{"formula": "aluminum fluoride (AlF₃)", "sg": "R3̄c, No. 167", "case": "V_{F} defect", "xc": "ML-DD-RSH-CAM", "remark": "further charges may be stable", "(+/0) level relative to the valence band maximum [eV]": 8.97}
{"formula": "Ba₂DySbPb₂Se₂O₁₂", "sg": "C2/m, No. 12", "case": "Dy_{Ba} defect", "xc": "ML-DFT-HSE06", "remark": "further charges may be stable; 4f levels left out", "(+/0) level relative to the valence band maximum [eV]": 2.97}
{"formula": "Al₃Ge₁₀P₃", "sg": "Pmm2, No. 25", "case": "Si_{Al} defect", "xc": "ML-DFT-HSE06", "remark": "further charges may be stable", "(+/0) level relative to the valence band maximum [eV]": 1.00}
{"formula": "gallium nitride (GaN)", "sg": "P6₃mc, No. 186", "case": "C_{N} defect", "xc": "ML-DFT-HSE06", "remark": "further charges may be stable", "(+/0) level relative to the valence band maximum [eV]": 0.20}
{"formula": "SrSe₂F₁₀", "sg": "C2/c, No. 15", "case": "Fᵢ defect", "xc": "ML-DFT-HSE06", "remark": "further charges may be stable", "(+/0) level relative to the valence band maximum [eV]": 2.07}
{"formula": "TaTlSb4O9", "sg": "P-1", "case": "O vacancy", "xc": "ML-r2SCAN+rVV10 with HSE06 band edges", "remark": "further charges may be stable", "(+/0) level relative to the valence band maximum [eV]": 2.06}
{"formula": "NaScSnN₂", "sg": "P6₃mc, No. 186", "case": "Sb_{Sn} defect", "xc": "ML-DFT-HSE06", "remark": "further charges may be stable", "(+/0) level relative to the valence band maximum [eV]": 1.51}
{"formula": "SnC", "sg": "F-43m", "case": "C vacancy", "xc": "ML-DD-RSH-CAM", "remark": "further charges may be stable", "(+/0) level relative to the valence band maximum [eV]": 0.91}
{"formula": "InGa₃O₆", "sg": "P1̄, No. 2", "case": "N_{O} defect", "xc": "ML-DFT-HSE06", "remark": "further charges may be stable", "(+/0) level relative to the valence band maximum [eV]": 1.00}
{"formula": "hexagonal AgBaSb", "sg": "P6_3/mmc, #194", "case": "substitutional holmium on the silver site", "xc": "ML-r2SCAN+rVV10 with HSE06 band edges", "remark": "further charges may be stable; 4f levels left out", "(+/0) level relative to the valence band maximum [eV]": 0.43}
{"formula": "Hf7ZrO16", "sg": "P-1", "case": "interstitial Hf", "xc": "ML-DFT-HSE06", "remark": "further charges may be stable", "(+/0) level relative to the valence band maximum [eV]": 4.65}
{"formula": "MgZnS₂", "sg": "P4̄m2, No. 115", "case": "Ir_{Zn} defect", "xc": "ML-DFT-HSE06", "remark": "further charges may be stable", "(+/0) level relative to the valence band maximum [eV]": 1.15}
{"formula": "Zn₄MnS₅", "sg": "Cm, No. 8", "case": "Hᵢ defect", "xc": "ML-DD-RSH-CAM", "remark": "further charges may be stable", "(+/0) level relative to the valence band maximum [eV]": 2.48}
{"formula": "Ba6SrHf(YO3)6", "sg": "R-3", "case": "K on Ba's site", "xc": "ML-r2SCAN with HSE06 band edges", "remark": "further charges may be stable", "(+/0) level relative to the valence band maximum [eV]": 0.57}
{"formula": "CuZnGaSe₃", "sg": "Cm, No. 8", "case": "W_{Ga} defect", "xc": "ML-DFT-HSE06", "remark": "further charges may be stable", "(+/0) level relative to the valence band maximum [eV]": 0.48}
{"formula": "ZrSe3", "sg": "P21/m", "case": "Cl on Se's site", "xc": "ML-DFT-HSE06", "remark": "further charges may be stable", "(+/0) level relative to the valence band maximum [eV]": 1.01}
{"formula": "SrMg₂P₂", "sg": "P3̄m1, No. 164", "case": "V_{P} defect", "xc": "ML-r2SCAN with HSE06 band edges", "remark": "further charges may be stable", "(+/0) level relative to the valence band maximum [eV]": 2.05}
{"formula": "ZnMoN₂", "sg": "P6₃/mmc, No. 194", "case": "Moᵢ defect", "xc": "ML-r2SCAN with HSE06 band edges", "remark": "further charges may be stable", "(+/0) level relative to the valence band maximum [eV]": 0.67}
{"formula": "K₂MgH₄", "sg": "I4/mmm, No. 139", "case": "Cu_{Mg} defect", "xc": "ML-r2SCAN with HSE06 band edges", "remark": "further charges may be stable", "(+/0) level relative to the valence band maximum [eV]": 2.42}
{"formula": "kesterite Ag₂CdSnSe₄", "case": "In_{Cd} defect", "xc": "ML-DFT-HSE06", "remark": "further charges may be stable", "(+/0) level relative to the valence band maximum [eV]": 0.84}
{"formula": "half-Heusler ZrRhSb", "case": "O_{Sb} defect", "xc": "ML-DD-RSH-CAM", "remark": "further charges may be stable", "(+/0) level relative to the valence band maximum [eV]": 0.20}
{"formula": "NiMgO₂", "sg": "Cmcm, No. 63", "case": "V_{O} defect", "xc": "ML-r2SCAN with HSE06 band edges", "remark": "further charges may be stable", "(+/0) level relative to the valence band maximum [eV]": 1.82}
{"formula": "CuP2", "sg": "P21/c", "case": "O on P's site", "xc": "ML-r2SCAN with HSE06 band edges", "remark": "further charges may be stable", "(+/0) level relative to the valence band maximum [eV]": 0.54}
{"formula": "K₂Tl₄Sn₃F₁₂", "sg": "Cc, No. 9", "case": "O_{F} defect", "xc": "ML-r2SCAN with HSE06 band edges", "remark": "further charges may be stable", "(+/0) level relative to the valence band maximum [eV]": 0.75}